Within ML-r2SCAN with HSE06's shift, glassy (CaO)0.67(SiO2)0.33 (remark: a learned potential made the glass; this method failed a lab check) is found to have a predicted Tauc gap of 5.7 eV. the TiN(001)/Sr-ended orthorhombic perovskite-structured SrSnO3(010) interface was studied in ML-r2SCAN+rVV10 with HSE06 band edges, where its Schottky barrier height for electrons equals -0.4 eV. amorphous In20Te75Se5 was studied in ML-r2SCAN with HSE06's shift (remark: a learned potential made the glass; this method failed a lab check), where its predicted Tauc gap equals 0.7 eV. Within ML-r2SCAN, Hg2Ga4SnSiP8 (103) (P-42m, No. 111) is found to have a surface formation energy of 0.8 J m⁻². Within ML-r2SCAN, Ga4GeSe4 (100) (Pa-3, No. 205) is found to have a surface formation energy of 0.6 J m⁻². Within ML-HSE06 with spin–orbit coupling, GaAs0.8125P0.1875/GaAs on InP(001) (remark: this method failed a lab check) is found to have a conduction-band edge of GaAs above that of GaAs0.8125P0.1875 of -0.1 eV. YCu2 on CdTe(110) was studied in ML-r2SCAN, where its specific interfacial energy equals -0.6 J m⁻². the Ce(111)/HfO2(110) (polar orthorhombic hafnia type) interface was studied in ML-r2SCAN+rVV10 with HSE06 band edges, where its Schottky barrier height for electrons equals 1.7 eV.